Approximate values: calculated results with some random noise added.

With approximate r²SCAN+rVV10 with HSE06 band edges, the conduction-band edge of the top layer above that of the bottom layer for WSi2N4 on SnSb2Te4 is about 1.4 eV.
Density functional theory with approximate r²SCAN+rVV10 with HSE06 band edges puts the conduction-band edge of the top layer above that of the bottom layer for the 2D heterostructure MoS2/MoTe2 at 0.10 eV.
[approximate r²SCAN+rVV10 with HSE06 band edges] The conduction-band edge of the top layer above that of the bottom layer for the 2D heterostructure WSSe/GaTe is 0.27 eV.
Note on the 2D heterostructure HfSSe/MoSeTe (remark: unreliable, as it has next to no gap): conduction-band edge of the top layer above that of the bottom layer with approximate r²SCAN+rVV10 with HSE06 band edges is about -0.9 eV.
The conduction-band edge of the top layer above that of the bottom layer for the 2D heterostructure WSeS/HfS2, according to approximate r²SCAN+rVV10 with HSE06 band edges, is about 0.7 eV.
The approximate r²SCAN+rVV10 with HSE06 band edges functional places the conduction-band edge of the top layer above that of the bottom layer for the 2D heterostructure GeSe/phosphorene at about 0.1 eV.
The predicted conduction-band edge of the top layer above that of the bottom layer for the 2D heterostructure MoTeS/PtSSe, using approximate r²SCAN+rVV10 with HSE06 band edges, is -0.71 eV.
For the conduction-band edge of the top layer above that of the bottom layer for the 2D heterostructure PbI2/ZrSe3, the approximate r²SCAN+rVV10 with HSE06 band edges value is 0.27 eV.
The conduction-band edge of the top layer above that of the bottom layer that approximate r²SCAN+rVV10 with HSE06 band edges assigns to the 2D heterostructure MoxW1−xSe2 (x = 0.25)/SnSe2 is 0.94 eV.
The conduction-band edge of the top layer above that of the bottom layer obtained with approximate r²SCAN+rVV10 with HSE06 band edges for PbFI on Bi2Te3 is 1.0 eV.
